Estimated by a model fitted to DFT

compound, functional, remark, work of separation [J/m²]
B2 SmRh(111)/orthorhombic FeSe₂(001) stack, surrogate r2SCAN+rVV10, this method failed a lab check: work of separation, 2.6
W(110) on MgTiO3(0001) (ilmenite structure), surrogate r2SCAN+rVV10, this method failed a lab check: a work of adhesion's change between two substrates, 1.4
I4/m Nb5Se4(100) on P4132 Nb3Al2C(100), surrogate r2SCAN+rVV10, -, 1.4
tetragonal Hf₃Te₂(001)/α-Ga(001) stack, surrogate r2SCAN+rVV10, -, 0.5